In place of calculations or measurements, all entries below give a machine-learned model's estimate of what the named method would yield. Some random noise has been added.

For Ga at a substitutional site next to Sn at a substitutional site (GaGe–SnGe) in diamond-cubic germanium, ML-estimated HSE06 gives the binding energy of the complex (neutral pair from neutral constituents, isolated defects minus complex) as 0.6 eV.
Within ML-estimated r2SCAN, the energy of segregation (dopant at the optimal interface site minus dopant in the semiconductor) for one copper atom in an interstitial position where Ba meets Si(001) (remark: an idealized interface) comes to -1.6 eV.
Q: What is the ML-estimated r2SCAN+rVV10 separation energy per unit area (after relaxation, impurity kept on the side that minimizes the energy) for Rh(001) deposited over hydrogen at a dose of 1.1e15 cm^-2 on B-terminated NbB2(0001) (aluminium diboride structure) (remark: this method has passed no lab check, and failed one on pairs that react)? A: about 3.58 J/m2.
Q: What is the ML-estimated HSE06 binding energy (positive if they attract) (between neutral defects) for a copper–molybdenum defect pair (Cuᵢ–Moᵢ) in 3C-SiC (F4̄3m)? A: 1.63 eV.
System: the Sn(100)/Si3N4(0001) (β-silicon nitride structure) boundary decorated with carbon at an areal density of 8.7 nm^-2 (remark: this method failed its lab check); functional: ML-estimated r2SCAN+rVV10; interfacial work of separation (both surfaces relaxed, impurity retained by the one that binds it more strongly): 0.4 J/m2.
Result for the molybdenum–silver complex (Mo_Si–Agᵢ) in diamond cubic elemental silicon, ML-estimated HSE06 level, Eb for neutral pair from neutral constituents (positive means attraction): 2.99 eV.
Based on ML-estimated HSE06, the binding energy (positive if they attract) (between neutral defects) for a vacancy–Ru defect pair (V_Ge–Ru_Si) in zinc blende Si0.5Ge0.5 (ordered alloy structure) is estimated at 2.00 eV.
Q: What is the ML-estimated r2SCAN segregation energy (dopant energy at the best interface site minus that inside the semiconductor) for interstitial titanium at the interface of Si(110) with an overlayer of Er (hcp) (remark: an idealized interface)? A: about -1.8 eV.
The relaxed film-substrate work of separation obtained with ML-estimated r2SCAN for Pt(111)/IrO2(110) (rutile structure) with fluorine at 0.33 monolayer coverage between film and substrate (remark: not checked against measurements) is 0.8 J/m2.
ML-estimated HSE06 puts the binding energy (positive if they attract) (between neutral defects) for Bi_Ge–Sc_Ge in zincblende SiGe (F-43m, modeled as an ordered alloy) at 1.3 eV.
The ML-estimated r2SCAN result for the segregation energy (dopant energy at the best interface site minus that inside the semiconductor) of the Pd_i defect at the buried interface of Ir-covered Si(111) (remark: an idealized interface) is about -1.80 eV.
We consider an overlayer of Ag(001) on MoO2(100) (tugarinovite structure) with a sheet density of 9.1e14 carbon atoms per cm² at the buried interface (remark: this method has passed no lab check, and failed one on pairs that react), for which the ML-estimated r2SCAN+rVV10 interfacial work of separation (both surfaces relaxed, impurity retained by the one that binds it more strongly) is about 1.01 J/m2.
